Within ML-HSE, Al2BeSiN4 (I-4, no. 82) is found to have an estimated band-gap energy of 4.72 eV. TiSnTe2Se6 (R3) was studied in an ML model of an optimally tuned hybrid with spin-orbit coupling, where its estimated band-gap energy equals 0.66 eV. AgRb2 (Pbcm, no. 57) was studied in ML-HSE, where its estimated band-gap energy equals 0.00 eV. Within ML-HSE, WHgC2 (P6_3/mmc, no. 194) is found to have an estimated band-gap energy of 0.00 eV. Within ML-HSE, MnSr2BaO5 (I4/mmm, no. 139) is found to have an estimated band-gap energy of 2.32 eV. V3LaBa2O11 (P-4, no. 81) was studied in ML-HSE, where its estimated band-gap energy equals 4.96 eV. GaCrO2F6 (P2/m, no. 10) was studied in ML-HSE, where its estimated band-gap energy equals 2.43 eV. PbPdZr (Amm2, no. 38) was studied in ML-HSE, where its estimated band-gap energy equals 0.00 eV. Be2AlGe2N5 (Cmc21) was studied in ML-HSEsol, where its estimated band-gap energy equals 4.50 eV. Within ML-HSE, Cr3YbO4 (Pm-3n, no. 223) is found to have an estimated band-gap energy of 0.08 eV. Al(OH)2Br·2H2O (C2/c, no. 15) was studied in ML-HSE, where its estimated band-gap energy equals 6.20 eV. Within ML-HSE, Pd3AsSe4 (P-43m, no. 215) is found to have an estimated band-gap energy of 0.00 eV.